Estimates from a network trained on simulations for known or invented materials (not simulated directly):

[ML-r²SCAN] (20-25)-oriented AgSnAs9Pb4 surface (space group R3m, rhombohedral): surface energy = 0.37 J/m2
[ML-HSE] BeO (space group P42/mmc), (101) surface, from the bulk band edges: ionization energy = 8.40 eV
[ML-r2SCAN+rVV10] LiGdMg2(BF4)8 (space group P-1): predicted band gap = 5.24 eV
[ML-r2SCAN+rVV10] Pb(111) on CaSnO3(001) (orthorhombic perovskite structure) (remark: this method failed a lab check): work of separation = 0.73 J/m²
[ML-r²SCAN] (0 1 0)-oriented Ag2MnSiS4 surface (space group Pmn2_1, orthorhombic): ionization energy = 5.58 eV
[ML-r2SCAN+rVV10 with HSE06 band edges] monolayer HfS2 supported on Au(110) (remark: this method failed a lab check): electron barrier = 0.29 eV
[ML-r2SCAN, quasi-harmonic to first order] Ba20Sr9Ca2N3 (space group Pm, monoclinic): mean linear thermal expansion at 300 K by r2SCAN = 19.1 10⁻⁶/K
[ML-r²SCAN] Ba2GaAsS6 (space group Fm-3m, cubic): predicted band gap = 0.00 eV